# Predictions of a model fitted to DFT for possibly hypothetical materials

formula, space group, method, bulk modulus K [GPa]
WNb3Te2Se4S2, P3m1, ML-r²SCAN+rVV10, 46.2
Cd2Ge3O8, C2/m, ML-DFT (r2SCAN), 162